Machine-learning estimates, not calculations

Calculations on a complex of a substitutional Cl impurity at the O site and an interstitial Ni atom in α-alumina with surrogate HSE06 yield a binding energy (positive if they attract) (Fermi level at the conduction band's bottom) of 0.95 eV. With ML-predicted HSE06, we obtain for Ti on Ga's site next to interstitial H in beta-Ga2O3 (space group C2/m) (remark: shallow levels aren't counted) a transition level below conduction band (+2/+1) of 1.06 eV.